| Compound | Space group | Theory | Remark | Predicted band gap [eV] |
|---|---|---|---|---|
| MnNi2(BO3)2 | C2/m | ML-HSE06 | - | 4.32 |
| KLa2CoO6 | P21 | ML-HSE06 | - | 2.18 |
| Hf2Ge4Nb2O13 | P1 | ML-HSE06 | - | 2.29 |
| C36H12F4N4 | P2 | ML-HSE06 | - | 2.18 |
| CaSnN2 | Fd-3m | ML-HSE06 | - | 2.80 |
| Fr2NaErBr6 | Fm-3m | ML-HSE06 | 4f levels left out | 5.56 |
| PbV2O7 | P21 | ML-HSE06 | - | 3.24 |
| Mn3Bi2S8 | Pmm2 | ML-HSE06 | - | 0.00 |
| FrPrNb6Br18 | P-31c | ML-HSE06 | 4f levels left out | 1.38 |
| CsH2NbO4 | P21/c | ML-HSE06 | - | 5.87 |
| ordered Rb0.25Li0.75CdCl3 | R32 | ML-HSE06 | - | 4.75 |
| CaAsO2Br | P21/m | ML-GW (G0W0@r²SCAN) | - | 5.65 |